Values estimated by a neural network for real and hypothetical materials (not calculations):

With ML-r²SCAN, we obtain for melt-quenched amorphous Mo32Sn68 (remark: a learned potential made the glass) a density of 7.7 g/cm³.

Calculations on Sn on La's site in LaNbO4 (I41/a) (in the growth that favours it most) with ML-r2SCAN with HSE06 band edges (remark: further charges may be stable) yield a formation energy with Fermi level in mid gap of 1.1 eV.

With ML-r2SCAN+rVV10, we obtain for CsBiSb (Fmmm, orthorhombic) a hole mass of 0.6 m_e.

Calculations on Ca6La5InGa18O6S36 (P1, triclinic) with ML-HSEsol yield an estimated band gap of 3.3 eV.

With ML-r2SCAN+U, we obtain for EuScTeO6 (P-31c, trigonal) (at 300 K) an isotopically pure lattice thermal conductivity of 6 W/(m K).

With ML-r2SCAN with hybrid band edges, we obtain for scandium pyrogermanate/4H-SiC (remark: a learned potential made the glass; this method failed a lab check) an electron barrier of 0.5 eV.

With ML-r²SCAN, we obtain for amorphous Ni39Pt24Ti24Nb13 (remark: a learned potential made the glass) a density of 10.8 g/cm³.

Calculations on N incorporated on the O sublattice in Sr2Al2O5 (Ima2, orthorhombic) (in the growth that favours it most) with ML-r2SCAN with HSE06 band edges (remark: further charges may be stable) yield a formation energy with Fermi level in mid gap of 1.6 eV.

Calculations on the ZrTa2N(001) surface (P4/nmm, tetragonal) with ML-RPBE yield an adsorption energy of O by RPBE of -0.1 eV.

Calculations on Mg5Ga2 on 3C-SiC(001) with ML-r²SCAN yield an interface energy of 1.8 J/m².

With ML-r2SCAN+rVV10, we obtain for Zn3Sb2O8 (C2/c, monoclinic) a shear modulus of 46 GPa.

With ML-r2SCAN+rVV10, we obtain for Tl2CeAsS3Cl2 (Pnma, orthorhombic) a formation energy of -1.2 eV per atom.

With ML-r2SCANh, we obtain for Ca3ZnSe4 (P4/mmm, tetragonal) an estimated band gap of 2.0 eV.

With ML-r²SCAN, we obtain for the (-221) surface of Sn5N4 (P-1) a work function of 4.2 eV.

With ML-r2SCAN+rVV10, we obtain for Ag2InBSe4 (I-4) (at 300 K) an isotopically pure lattice thermal conductivity of 0.5 W/(m K).

With ML-HSE, we obtain for BaLa2ZnSe5 (P1, triclinic) an estimated band gap of 2.0 eV.

With ML-r²SCAN, we obtain for Ti2MnGa (P4/mmm) an estimated band gap of 0.0 eV.

With ML-r²SCAN, we obtain for IrTi/hafnium silicate (remark: a learned potential made the glass; this method failed a lab check) an effective work function of 4.2 eV.

With ML-r2SCAN+rVV10 with HSE06 band edges, we obtain for a molybdenum (110)/bismite-type bismuth oxide (−101) stack an electron barrier of 1.2 eV.

With ML-r2SCAN+rVV10, we obtain for MgGeF6·6H2O (P2_1/c, monoclinic) an electron effective mass of 0.6 electron masses.

With ML-r2SCAN+rVV10, we obtain for Pr2Zn2I (P6_3/mmc, hexagonal) a bulk modulus of 55 GPa.

With ML-r2SCAN+rVV10 with HSE06 band edges, we obtain for a platinum (111)/matlockite-type lanthanum oxybromide (001) stack an electron barrier of 2.3 eV.

With ML-r²SCAN, we obtain for a single Pd ↔ Se site swap in PdCrSe3 (P3, trigonal) (charge: 0) an energy to exchange two nearby atoms of 2.0 eV.

Calculations on glassy Al31Te69 with ML-r²SCAN (remark: a learned potential made the glass) yield a static dielectric constant of 15.